Machine-learning estimates, not calculations

According to estimated HSE06, Al at an In site next to As replacing an In atom in zinc-blende InP (remark: shallow levels aren't counted) has a E_C − ε(+2/+1) of 0.77 eV.

At the ML-estimated HSE06 level, S on the O sublattice next to Sr on the Hf sublattice in ferroelectric orthorhombic HfO2 (remark: shallow levels aren't counted) shows a CBM-referenced depth of ε(0/-2) of 3.56 eV.

At the surrogate HSE06 level, Fe on Zr's site next to Sn on Zr's site in monoclinic ZrO2 (remark: shallow levels aren't counted) shows a ε(+2/+1) measured down from the conduction band edge of 4.95 eV.

At the estimated HSE06 level, Hf on Si's site next to Si on O's site in sinoite (Si2N2O) (remark: shallow levels aren't counted) shows a ε(+4/+2) measured down from the conduction band edge of 5.95 eV.